O3 Sn1 Sr8 (#15) / ML-DFT-r2SCAN / heat of formation: -1.6 eV atom⁻¹
NaKW2O8 (P2/c) / ML-r2SCAN+U / heat of formation: -2.0 eV atom⁻¹